formula	symmetry	method	lowest free-carrier plasma energy [eV]
Er7Rh2Te2	Imm2	ML-r2SCAN	0.93
Ca2Al2Ga3	C2/m	ML-r2SCAN	3.46